Task: estimate the ML-r²SCAN result for tetragonal Ca₂Ni₃AuSb₄ (P-4m2, tetragonal).
Answer: least unscreened plasma energy over polarisations 3.6 eV

Task: estimate the ML-r²SCAN result for monoclinic La₃Si₄Ge₂ (C2/m, monoclinic).
Answer: least unscreened plasma energy over polarisations 3.8 eV

Task: estimate the ML-r²SCAN result for CaNi2Mg3 (P6/mmm).
Answer: least unscreened plasma energy over polarisations 3.8 eV

Q: What does ML-r²SCAN give for Ba6AuZn5 (Cmmm)?
A: The least unscreened plasma energy over polarisations is 3.8 eV.

Task: estimate the ML-r²SCAN result for tetragonal TaIn₂Pd₂₁Pt₁₈ (P4/mmm, tetragonal).
Answer: least unscreened plasma energy over polarisations 3.3 eV

Q: What does ML-r²SCAN give for trigonal CaMgAl₂Be₂ (P-3m1, trigonal)?
A: The least unscreened plasma energy over polarisations is 4.1 eV.

Task: estimate the ML-r²SCAN result for hexagonal Cu₄Au₅In (P6₃mc, hexagonal).
Answer: least unscreened plasma energy over polarisations 6.5 eV

Q: What does ML-r²SCAN give for Fe2CoAuC (P4/mmm)?
A: The least unscreened plasma energy over polarisations is 3.1 eV.

Q: What does ML-r²SCAN give for hexagonal Ca₃SnC₂ (P6₃/mmc, hexagonal)?
A: The least unscreened plasma energy over polarisations is 0.8 eV.

Task: estimate the ML-r²SCAN result for tetragonal CuAlOU (P4/nmm, tetragonal).
Answer: least unscreened plasma energy over polarisations 1.1 eV

Q: What does ML-r²SCAN give for tetragonal Sr₂Pd₄InPt₃ (P-4m2, tetragonal)?
A: The least unscreened plasma energy over polarisations is 2.9 eV.

Task: estimate the ML-r²SCAN result for monoclinic Tb₂PtCu (P2₁/m, monoclinic).
Answer: least unscreened plasma energy over polarisations 3.3 eV

Task: estimate the ML-r²SCAN result for hexagonal Sc₂Rh₃Ge (P6₃/mmc, hexagonal).
Answer: least unscreened plasma energy over polarisations 2.5 eV

Task: estimate the ML-r²SCAN result for rhombohedral B₂Co₃Mn (R-3m, rhombohedral).
Answer: least unscreened plasma energy over polarisations 3.4 eV

Task: estimate the ML-r²SCAN result for tetragonal LaNiCoGa₂ (P4/nmm, tetragonal).
Answer: least unscreened plasma energy over polarisations 2.1 eV

Task: estimate the ML-r²SCAN result for trigonal Mg₃Al₂CuRu₄ (P312, trigonal).
Answer: least unscreened plasma energy over polarisations 2.7 eV